As4 K2 Mg3 Si1 [C222]
functional: ML-r2SCAN
magnetic moment: 0.000 μB/atom